Rough figures, taken from calculations and perturbed at random

Calculations on C on Al's site next to Ca on Al's site in α-Al2O3 (R-3c) with approximate HSE06 (remark: C_Al–Ca_Al(-4) has rearranged away from the named sites; the host may rearrange around C_Al–Ca_Al(-4); C_Al–Ca_Al(-4) may not be converged) yield a -3/-4 thermodynamic level (from VBM) of 6.79 eV.
Calculations on an extra, interstitial N atom beside a S atom occupying a C site in 4H-SiC (P63mc) with approximate HSE06 yield a transition level above valence band (+1/-1) of 2.66 eV.
With approximate HSE06, we obtain for carbon replacing an oxygen atom next to a hydrogen interstitial in monoclinic HfO2 (P21/c) a transition level above valence band (+1/-1) of 3.11 eV.
With approximate HSE06, we obtain for C on O's site next to Ge on Zr's site in monoclinic ZrO2 a +2/-2 thermodynamic level (from VBM) of 3.56 eV.
Calculations on H at an interstitial site as a nearest neighbour of an empty Al lattice site in w-AlN with approximate HSE06 yield a +1/0 level, VBM-referenced of 0.69 eV.
With approximate HSE06, we obtain for the 1NN complex of Mg at a site normally held by Al with substitutional Mg on the Al site in rhombohedral LaAlO3 (remark: the host may rearrange around Mg_Al–Mg_Al(+2); the host may rearrange around Mg_Al–Mg_Al(+1)) an energy of the +2/+1 transition above the valence band top of -0.06 eV.
With approximate HSE06, we obtain for a complex of C on the O site and a N atom occupying an O site in beta-Ga2O3 (C2/m) (remark: C_O–N_O(+4) may not be converged; the host may rearrange around C_O–N_O(+4)) a +4/+3 level, VBM-referenced of 0.65 eV.
With approximate HSE06, we obtain for the O vacancy in rutile SnO2 a ε(+2/+1) − E_V of 2.27 eV.
With approximate HSE06, we obtain for a vacant O site in rutile TiO2 (P42/mnm) (remark: sensitive to the host's soft mode) a thermodynamic +1/0 level above the valence band of 2.99 eV.
Calculations on the first-neighbour pair formed by the As_Ga substitutional defect and substitutional Be on the Ga site in zinc-blende GaAs (F-43m) with approximate HSE06 yield a thermodynamic +1/0 level above the valence band of 0.58 eV.
With approximate HSE06, we obtain for Al substituting for Hf and Si at a site normally held by Hf side by side in Hf0.5Zr0.5O2 in hafnia's polar orthorhombic form, with Hf and Zr in alternate (001) planes (remark: some electrons of Al_Hf–Si_Hf(-3) may be the host's own) a -1/-3 charge-state transition energy above the VBM of 5.47 eV.
Calculations on N substituting for O as a nearest neighbour of the O vacancy in zircon, ZrSiO4 with approximate HSE06 (remark: N_O–v_O(+1) has rearranged away from the named sites) yield a location of ε(+2/+1) above the valence band edge of 1.5 eV.
Calculations on the C_i-C_i pair in diamond with approximate HSE06 yield a thermodynamic charge transition level (+1/0) from the valence band of 0.21 eV.
With approximate HSE06, we obtain for the 1NN complex of the Ga_Si substitutional defect with the Ga-on-Si substitution in diamond cubic Si a ε(0/-1) above the valence band maximum of 0.64 eV.
With approximate HSE06, we obtain for the nearest-neighbour pair of the Ge vacancy and one Sb atom in place of a host Ge atom in rutile GeO2 (remark: the host may rearrange around Sb_Ge–v_Ge(+1); the host may rearrange around Sb_Ge–v_Ge(0)) a +1/0 charge-state transition energy above the VBM of 1.56 eV.
With approximate HSE06, we obtain for the B_Ga-Li_Ga pair in hexagonal GaN a location of ε(0/-1) above the valence band edge of 0.35 eV.